Output of a DFT surrogate for materials that may not exist (not simulated directly).

crystal & space group & method & bulk modulus [GPa] \\
\hline
RuMgO$_{4}$ & No. 30 & ML-DFT (r2SCAN) & 163 \\
VNiKO$_{4}$ & No. 148 & ML-r²SCAN+U & 63 \\
Ga7ThTa15MoO48 & P3 & ML-DFT (r2SCAN) & 191 \\
Ni$_{4}$InAs$_{2}$ & No. 136 & ML-DFT (r2SCAN) & 153 \\
Mg$_{4}$Te$_{3}$Se & No. 31 & ML-r²SCAN+rVV10 & 41.3 \\
Al$_{5}$Rh$_{2}$Hf & No. 139 & ML-DFT (r2SCAN) & 150 \\
ZnAl3GeAs5 & C222 & ML-DFT (r2SCAN) & 73 \\
CrTlP$_{2}$O$_{7}$ & No. 14 & ML-r²SCAN+U & 75 \\